Machine-learning estimates, not calculations

Q: What does surrogate HSE give for a Co–Mg defect pair (Co_i–Mg_Hf) in monoclinic hafnium dioxide (No. 14) (remark: shallow levels aren't counted)?
A: The transition level above valence band (-2/-3) is 5.55 eV.